# Approximate values from a learned model for materials that may not exist (not first-principles results)

Calculations on BaSn2Cl6 in I-42m with ML-r²SCAN+rVV10 yield a zero-point vibrational energy (ZPVE) of 22.6 meV per atom.
With ML-r²SCAN shifted to the HSE06 gap, we obtain for Ba₃Nb₂O₁₈P₄ in P1̄ a direct optical absorption onset E_onset at 1 μm⁻¹ of 4.85 eV.
Calculations on the tantalum niobium vanadium sulfide Ta₂NbVS₈ in Pmm2 with ML-r²SCAN+rVV10 yield a ρλ product along the best axis of 25.9 ×10⁻¹⁶ Ω m².
Calculations on NiCd₂SeO₆ in C2/c (T/K = 300) with ML-r²SCAN+U yield a specific-heat-weighted anharmonic phonon linewidth in percent of frequency of 2.36.
Calculations on InFe2 in Cmcm with ML-r²SCAN yield a smallest principal plasma frequency of 4.70 eV.
With ML-r²SCAN, we obtain for the cerium dysprosium sulfide CeDyS₃ in P2₁/m (remark: 4f moments left out) a magnetisation μ0M of 0.114 T.
With ML-r²SCAN, we obtain for Fe₈Os intermetallic in I4/mmm an interband contribution to ε2 at 3 eV of 17.5.
Calculations on palladium monotelluride in P6₃/mmc with ML-r²SCAN yield an interband contribution to ε2 at 2 eV of 9.8.
Calculations on ordered Ga₀.₂₅Al₀.₇₅N in Cm with ML-r²SCAN yield a largest longitudinal component of the piezoelectric stress tensor in any direction of 1.28 C m⁻².
Calculations on C10H10At2N2 in P-1 with ML-r²SCAN+rVV10 shifted to the HSE06 gap yield a maximum theoretical PV efficiency for a 0.5-micrometer-thick absorber (direct absorption only) of 3.0 %.
With ML-r²SCAN+rVV10, we obtain for rock-salt NdS(100) with a tetragonal Ti₅Te₄(110) overlayer, coincidence cell 2 a shortest film–substrate distance of 2.73 Å.
Calculations on LiNi₂Rh intermetallic in Cmmm with ML-r²SCAN yield a second-order elastic constant C12 of 124 GPa.
Calculations on La₅Cu₂Al intermetallic in I4/mcm with ML-r²SCAN yield a Poisson ratio (ν) of 0.362.
Calculations on Pu₂NiGeO₆ in R3 with ML-HSE yield a Δn of 0.040.
With ML-r²SCAN+U, we obtain for EuVP₂O₈ in C2/m a transport spin polarization of 99 %.
Calculations on RbC₆IF₈ in R3 with ML-r²SCAN with spin–orbit coupling yield a spin-splitting coefficient αCB of 0.0730 eV Å.
With ML-r²SCAN, we obtain for PtMo₆Ni intermetallic in Amm2 a maximum plasma energy ħω_p of 4.18 eV.
Calculations on MgK₈SbBr₅F₈ in Fm3̄m (T/K = 300) with ML-r²SCAN+rVV10 yield a CV of 1.65 MJ/(m³ K).
Calculations on AgGaScLa₂NO₈ in Pm (T/K = 300) with ML-r²SCAN yield a phonon thermal diffusivity Dph of 0.80 mm²/s.
Calculations on HfCaGeO₅ in C2/c with ML-r²SCAN shifted to the HSE06 gap yield a long-wavelength birefringence of 0.056.
Calculations on MgSi₂Se₅ in P1̄ with ML-r²SCAN+rVV10 and r²SCAN yield a frequency of the strongest IR mode of 400 cm-1.
With ML-r²SCAN, we obtain for the yttrium manganese silver germanide Y₃Mn₃Ag₂Ge in P6̄2m a ρλ product along the best axis of 21.6 ×10⁻¹⁶ Ω m².
Calculations on Ce₃Al₄Sn₆ intermetallic in P3̄m1 with ML-r²SCAN yield a transport spin polarization of -30 %.
Calculations on GaAl₃Fr₃I₉Br₄ in P3̄m1 with ML-r²SCAN shifted to the HSE06 gap with spin–orbit coupling yield a long-wavelength birefringence of 0.0250.